Q: What does ML-HSE06 give for RbKC2 (Pnma, no. 62)?
A: The predicted band gap is 4.93 eV.

Q: What does an ML model of a dielectric-dependent hybrid with spin–orbit coupling give for the K0.5Ag0.5TaO3/PbHf0.5Ti0.5O3 heterojunction, coherently strained to (001)-oriented SrHf0.5Ge0.5O3 (remark: this method failed a lab check)?
A: The VBO (K0.5Ag0.5TaO3 relative to PbHf0.5Ti0.5O3) is -0.77 eV.